Ga0.5Si0.5O1.27N0.32 gate dielectric on GaN by ML-r2SCAN with hybrid band edges (remark: a learned potential made the glass; this method failed a lab check) → CBO (Ga0.5Si0.5O1.27N0.32 − GaN) 1.82 eV
Ni2In3 on CdZnTe2(001) by ML-r²SCAN → energy per unit interface area 0.73 J/m2
Bi16MgNi7O48 (C2/m) by ML-r2SCAN+U → bulk modulus 149 GPa
AlSb/Al0.375In0.625Sb heterostructure on a (001) GaSb substrate by ML-HSE06+SOC (remark: this method failed a lab check) → VBO (AlSb − In0.625Al0.375Sb) -0.46 eV
BaMgSb (P4/nmm), (001) surface by ML-r²SCAN → workfunction 1.92 eV
amorphous Co61Ni19Na11Si9 alloy by ML-r²SCAN (remark: a learned potential made the glass) → density ρ 7.09 g/cm3
AlF3(10−10)–Bi(0001) interface by ML-r2SCAN+rVV10 with HSE06 band edges → Schottky barrier to the conduction band 2.06 eV
a-Se38Ge35Te27 by ML-r2SCAN+rVV10 (remark: a learned potential made the glass) → elastic modulus (E) 20.7 GPa
InAs (F-43m), boron on the indium site, in the growth regime where the defect forms most readily by ML-r2SCAN+rVV10 with HSE06 band edges (remark: further charges may be stable) → formation energy (E_F = E_g/2) 1.72 eV
B in Al at 400 K by ML-r²SCAN → grain boundary segregation free energy -0.88 eV
PtSn2 on top of BAs(001) by ML-r²SCAN → energy per unit interface area 0.73 J/m2
In0.5Al0.5As/Al0.625Ga0.375As0.5625Sb0.4375 on GaSb(001) by ML-HSE06+SOC (remark: this method failed a lab check) → VBO (In0.5Al0.5As − Al0.625Ga0.375As0.5625Sb0.4375) -0.30 eV
In0.25Ga0.75As/In0.5Al0.5As on Al0.4375Ga0.5625As(001) by ML-HSE06+SOC (remark: this method failed a lab check) → CBO (In0.5Al0.5As − In0.25Ga0.75As) 0.36 eV
BiVO4 (Cm) by ML-r²SCAN → high-frequency dielectric constant 5.02
amorphous La62Se38 oxide by ML-r2SCAN with HSE06's shift (remark: a learned potential made the glass; this method failed a lab check) → estimated E_Tauc 4.68 eV
AlAs0.4375P0.0625Sb0.5/In0.1875Al0.75Ga0.0625As0.6875Sb0.3125 heterostructure on a (001) InP substrate by ML-HSE06+SOC (remark: this method failed a lab check) → CBO (In0.1875Al0.75Ga0.0625As0.6875Sb0.3125 − AlAs0.4375P0.0625Sb0.5) 0.09 eV
Na(110) (Im-3m) deposited on Cu3Al(021) (Pmmn) by ML-r2SCAN+rVV10 (remark: this method failed a lab check) → work of separation 1.34 J/m2
La3UO3 (C2/m) by ML-GW (G₀W₀@r2SCAN) → estimated bandgap 0.24 eV
BaHfWO6 (Pc) by ML-HSE → estimated bandgap 4.45 eV
Ti2MnGa (P4/mmm) by ML-PBEsol+SOC → electrical resistivity at 300 K 30.4 μΩ·cm
monolayer PtSe2 on Cd(10-10) by ML-r2SCAN+rVV10 → unrelaxed work of separation W_sep 0.50 J/m2
ScGa7N8 (Cm) by ML-r²SCAN → enthalpy of formation -0.79 eV/atom
Al3CdF6 (P3c1) by ML-r²SCAN (remark: without LO-TO splitting) → maximum zone-center phonon frequency (no LO-TO splitting) 633 cm-1
β-Ga1.5In0.5O3/β-Al0.25In0.25Ga1.5O3 heterostructure on a (−201) β-InLuO3 substrate by an ML model of a dielectric-dependent hybrid+SOC (remark: this method failed a lab check) → VBO (β-In0.5Ga1.5O3 − β-Al0.25In0.25Ga1.5O3) 0.06 eV
Si2CN4(100) (Aea2) deposited on PbF4(001) (I4/mmm) by ML-r2SCAN+rVV10 (remark: this method failed a lab check) → work of separation 1.71 J/m2
Mg5Zn2O7 (P-1) by ML-HSE → estimated bandgap 4.74 eV
Mg3BeAl6ZnS14 (C2) by ML-r²SCAN → r2SCAN-calculated ε_inf 4.47
Mg2SiMoO7 (Pbam) by ML-r²SCAN → high-frequency dielectric constant 3.75
GdNi2Cu (Pmma) by ML-r²SCAN → modulus of elasticity in shear 47.9 GPa
Ti4FeRh (P4/mcc) by ML-r²SCAN → modulus of elasticity in shear 34.3 GPa
Ca2SiTe4 (Pnma), (110) facet, from the bulk band edges by ML-HSE → ionization potential 6.32 eV
Mg3Y2O6 (I4/mmm), neutral Mg vacancy, Mg-rich by ML-r²SCAN → ΔE_f 6.68 eV